Output of a DFT surrogate for materials that may not exist (not simulated directly)

Ba2V4Te3O18 (space group C2/c, No. 15), point defect La_Ba, under the most favorable growth conditions for the defect
functional: ML-r²SCAN with HSE06 band edges
remark: further charges may be stable
defect formation enthalpy with the Fermi energy at midgap: 0.39 eV

AgP15 (space group P-1, No. 2), point defect Ge_P, under the most favorable growth conditions for the defect
functional: ML-r²SCAN+rVV10 with HSE06 band edges
remark: further charges may be stable
defect formation enthalpy with the Fermi energy at midgap: 0.51 eV

CuIn2PS2 (space group I-4m2, No. 119), point defect F_i
functional: an ML model of the study of a defect (r²SCAN, against HSE06's band edges)
remark: further charges may be stable
formation energy of the defect with the Fermi level at mid-gap, under growth conditions that favour it: 1.12 eV

LiBa2InTe3 (space group P6_3mc, No. 186), point defect Mg_Ba
functional: an ML model of the study of a defect (r²SCAN+rVV10, against HSE06's band edges, with one trapped carrier's self-interaction removed)
remark: further charges may be stable
formation energy of the defect with the Fermi level at mid-gap, under growth conditions that favour it: 0.89 eV

Pb3GeTe4 (space group Pm-3m, No. 221), point defect Te_i, under the most favorable growth conditions for the defect
functional: ML-r²SCAN+rVV10 with HSE06 band edges
remark: further charges may be stable
defect formation enthalpy with the Fermi energy at midgap: 1.92 eV

SrZnF4 (space group I4_1/a, No. 88), point defect La_i, under the most favorable growth conditions for the defect
functional: ML-r²SCAN with HSE06 band edges
remark: further charges may be stable
defect formation enthalpy with the Fermi energy at midgap: 0.40 eV

CaY2S4 (space group Pnma, No. 62), point defect Tb_Ca, under the most favorable growth conditions for the defect
functional: ML-r²SCAN with HSE06 band edges
remark: further charges may be stable
defect formation enthalpy with the Fermi energy at midgap: -1.13 eV

RuS2 (space group Pa-3, No. 205), point defect I_S, under the most favorable growth conditions for the defect
functional: ML-r²SCAN with HSE06 band edges
remark: further charges may be stable
defect formation enthalpy with the Fermi energy at midgap: 2.39 eV